Surrogate-model predictions for possibly hypothetical materials (not calculations):

ML-r²SCAN+rVV10 with HSE06 band edges gives Ag(111)/GaTe(20-1) (remark: this method failed a lab check) an Ec − EF at the interface of 0.52 eV.